Surrogate-model predictions

Within ML-estimated r2SCAN+rVV10, the HfSi2(101) (C49 structure)–Nb(110) interface (remark: this method has passed no lab check, and failed one on pairs that react) is found to have a work of separation of 3.86 J/m^2.

HfB2(10-11) deposited on IrGe(011) was studied in ML-estimated r2SCAN+rVV10, where its work of separation equals 3.01 J/m^2.

Within ML-estimated r2SCAN+rVV10, Ti3B4(001) deposited on MgSe2(110) (remark: this method failed a lab check: work of separation) is found to have a work of separation of 2.71 J/m^2.

V2AlC(0001) deposited on Au(110) was studied in ML-estimated r2SCAN+rVV10, where its work of separation equals 3.53 J/m^2.

Within ML-estimated r2SCAN+rVV10, MgBe2N2(0001) deposited on Sr2SnS4(100) is found to have a work of separation of 0.35 J/m^2.

Within ML-estimated r2SCAN+rVV10, the TaN-terminated Ta2N(−12−11) (ε-Fe2N structure)–Na(110) interface (remark: this method has passed no lab check, and failed one on pairs that react) is found to have a work of separation of 1.21 J/m^2.

Within ML-estimated r2SCAN+rVV10, the CoSi2(110) (fluorite structure)–Ga(010) interface (remark: this method has passed no lab check, and failed one on pairs that react) is found to have a work of separation of 2.42 J/m^2.

I-43d Th3Sb4(110) on F-43m YPtSb(110) was studied in ML-estimated r2SCAN+rVV10, where its work of separation equals 1.72 J/m^2.

R-3m Bi4Se3(0001) on P63mc CdSe(0001)A was studied in ML-estimated r2SCAN+rVV10 (remark: this method failed a lab check: work of separation), where its work of separation equals 0.36 J/m^2.

Within ML-estimated r2SCAN+rVV10, SrCaSi(100) deposited on AlGaN2(110) [wurtzite (10-10)] is found to have a work of separation of 1.67 J/m^2.

Au(100) deposited on Bi2SiO5(100) was studied in ML-estimated r2SCAN+rVV10 (remark: this method failed a lab check: work of separation), where its work of separation equals 0.95 J/m^2.

the NbB(111) (CrB structure)–Ti(0001) interface was studied in ML-estimated r2SCAN+rVV10 (remark: this method has passed no lab check, and failed one on pairs that react), where its work of separation equals 4.93 J/m^2.

Hf(10-11) deposited on CdGeAs2(100) was studied in ML-estimated r2SCAN+rVV10 (remark: this method failed a lab check: work of separation), where its work of separation equals 3.02 J/m^2.

Within ML-estimated r2SCAN+rVV10, PdSi(101) deposited on SrMg2Sb2(0001) (remark: this method failed a lab check: work of separation) is found to have a work of separation of 1.47 J/m^2.

Within ML-estimated r2SCAN+rVV10, SnS(100) deposited on YTaO4(001) is found to have a work of separation of 0.36 J/m^2.

Within ML-estimated r2SCAN+rVV10, ZrPtGe(100) deposited on ZrSi2(021) is found to have a work of separation of 3.06 J/m^2.